ML-r2SCAN meta-GGA predicts that Zr5TaNb6 in Cmmm has a cohesive energy with spin-orbit coupling of 6.05 eV/atom. ML-r2SCAN meta-GGA predicts that Li2RuF7 in P-4m2 has a cohesive energy with spin-orbit coupling of 4.01 eV/atom. ML-r2SCAN meta-GGA predicts that SiV3Mo4 in P4/mmm, #123 has a cohesive energy with spin-orbit coupling of 5.31 eV/atom. ML-r2SCAN+rVV10 predicts that Mg4P3 in Pbam, #55 has a cohesive energy with spin-orbit coupling of 3.29 eV/atom. ML-r2SCAN meta-GGA gives Pd3ZnSb8 in R-3, #148 a cohesive energy with spin-orbit coupling of 3.08 eV/atom. ML-r2SCAN meta-GGA predicts that Mg2Rh2B in Cmmm has a cohesive energy with spin-orbit coupling of 4.54 eV/atom. ML-r2SCAN meta-GGA predicts that LaAu10Zn2 in Fmmm, #69 has a cohesive energy with spin-orbit coupling of 3.62 eV/atom. ML-r2SCAN+rVV10 predicts that SbN2F5 in Immm, #71 has a cohesive energy with spin-orbit coupling of 3.85 eV/atom. ML-r2SCAN meta-GGA predicts that CaPtSi2 in Immm, #71 has a cohesive energy with spin-orbit coupling of 5.02 eV/atom. ML-r2SCAN+rVV10 gives NbNOF6 in R3, #146 a cohesive energy with spin-orbit coupling of 4.63 eV/atom. ML-r2SCAN meta-GGA gives YbCo2Ga2 in I4/mmm, #139 a cohesive energy with spin-orbit coupling of 3.70 eV/atom. ML-r2SCAN meta-GGA gives CdGaSb in Pnma, #62 a cohesive energy with spin-orbit coupling of 2.16 eV/atom.